formula; space group; system; theory; remark; result
Y2MnS4; Fd-3m; -; ML-DFT-HSE06; -; predicted band gap 2.6 eV
amorphous SiO2/HfO2 with an oxide layer of 75% Ag and 25% Sr; -; -; ML-DFT-r2SCAN; "a learned potential made the glass; this method failed a lab check; the HfO2 is largely crystalline"; ΔVt -1.06 V
ordered Al2CSe0.5S0.5; Pc; -; ML-DFT-HSE06; -; predicted band gap 3.1 eV
K2Zn2B3H15; P6_3/mmc; -; ML-DFT-r2SCAN; -; high-frequency dielectric constant ε_∞ (r2SCAN) 2.4
Sr2PdAl2Si3S12; P1; -; ML-DFT-r2SCAN; -; E_form -1.2 eV atom⁻¹
Y3GaS; Cmcm; -; ML-r2SCAN+rVV10; -; E_form -1.3 eV atom⁻¹
GaAsSb (Sb content 43.75%)/Al0.5625Ga0.4375As0.75P0.25 heterojunction (substrate: GaAs(001)); -; -; ML-HSE06 + SOC; this method failed a lab check; conduction band offset (Al0.5625Ga0.4375As0.75P0.25 relative to GaAs0.5625Sb0.4375) 0.0 eV
Ca5Sn5As2Se8 (011); Immm; -; ML-DFT-r2SCAN; -; WF 4.3 eV
defect chalcopyrite zinc aluminum telluride; -; point defect Mg_Al; ML-DFT-HSE06; further charges may be stable; (0/1-) level relative to the valence band maximum 0.2 eV
LaScO3/Ba0.5Sr0.5TiO3 heterojunction (substrate: NaTaO3(001)); -; -; an ML model of a dielectric-dependent hybrid + SOC; this method failed a lab check; valence band offset (LaScO3 relative to Ba0.5Sr0.5TiO3) -0.2 eV
ZrMnGaC; P63mc; -; ML-DFT-r2SCAN; -; Drude plasma energy ħΩ_p 2.7 eV
V5CrRu2 (101); I4/mmm; -; ML-DFT-r2SCAN; -; WF 3.9 eV
AlNi3Si8; Pm-3m; -; ML-r2SCAN, quasi-harmonic to first order; -; average linear CTE at room temperature (r2SCAN) 9 ppm/K
UNb3W2O15; P222_1; -; ML-r2SCAN+U; -; electron effective mass m* 1.7 m_0
LaPd4Ag4; I4/mmm; -; ML-r2SCAN+rVV10; -; Drude plasma energy ħΩ_p 4.6 eV
GeSn (Sn content 12.5%)/Si0.25Ge0.625Sn0.125 heterojunction (substrate: Ge(001)); -; -; ML-HSE06 + SOC; this method failed a lab check; conduction band offset (Si0.25Ge0.625Sn0.125 relative to Ge0.875Sn0.125) 0.1 eV
Ba8Bi10O27 (10-11); R-3; -; ML-DFT-r2SCAN; -; specific surface energy 0.6 J/m^2
Hf2YS6; C2/m; -; ML-r2SCAN+rVV10; without LO-TO splitting; ω_max(Γ) 351 cm⁻¹
non-crystalline silicon magnesium tantalum scandium oxide (Si0.44Mg0.28Ta0.16Sc0.12O1.74); -; -; ML-DFT-HSE06; a learned potential made the glass; predicted electronic gap counting tail states 5.3 eV
FrHSi2O5; Pnma; -; ML-DFT-HSE06; -; predicted band gap 6.3 eV
Tl4TeSe3; C2/c; (11-1) surface; ML-r2SCAN+rVV10; -; specific surface energy 0.3 J/m^2
non-crystalline silicon barium boron lanthanum oxide (Si0.43Ba0.27B0.2La0.1O1.58); -; -; ML-DFT-r2SCAN; a learned potential made the glass; ε_s 9
Mg3Re on amorphous SiO2; -; -; ML-DFT-r2SCAN; "a learned potential made the glass; this method failed a lab check"; gate electrode EWF 3.3 eV
Al3ReIr3Au; P-6m2; -; ML-DFT-PBEsol; -; bulk modulus B_0 234 GPa
Co(As) alloy at 600 K; -; -; ML-DFT-r2SCAN; -; free energy of solute segregation to grain boundaries -0.6 eV
a-HfSiO4 with a ZrSi3 overlayer; -; -; ML-DFT-r2SCAN; "a learned potential made the glass; this method failed a lab check"; gate electrode EWF 4.2 eV
a-Al2O3 with a crystalline Ti3Pt overlayer; -; -; ML-DFT-r2SCAN; a learned potential made the glass; work of separation with slabs frozen at the interface geometry 3.9 J/m^2
MgCaTe2; I-42d; (102) surface; an ML model of the study of adsorption in HSE06+D4 (starting from r2SCAN+rVV10's structures); -; sulfur adsorption energy E_ads at the HSE06-D4 level -0.1 eV
YNiSb; P-4b2; -; ML-DFT-r2SCAN; -; high-frequency relative permittivity 17
bilayer of Sn2Bi2Te5; -; -; ML-r2SCAN+rVV10; this method failed a lab check; work of separation 0.32 J/m^2
Ag2Mn(BO3)2; R-3; -; ML-r2SCAN+U; -; effective mass of holes 4 m_0
MgBe3AlGa3Re4N16; P-1; -; ML-DFT-r2SCAN; -; shear modulus of elasticity 74 GPa